Properties predicted by machine learning for possibly hypothetical materials.

Sc2Ir2GeSi (Pmc21); ML-DFT-r2SCAN; T_lum (film thickness 10 nm) 26.3 %
Cu3TbZn2 (Cmcm); ML-DFT-r2SCAN; T_lum (film thickness 10 nm) 32.0 %
In3La6Mn9Y5 (C222); ML-DFT-r2SCAN; T_lum (film thickness 10 nm) 27.8 %
BRh6Sc2 (Fm-3m); ML-DFT-r2SCAN; T_lum (film thickness 10 nm) 21.1 %